Crystal, Theory, Remark, Dens. [g/cm^3]
melt-quenched amorphous Si0.73Ba0.27O0.548N0.788, ML-r²SCAN+rVV10, a learned potential made the glass, 3.76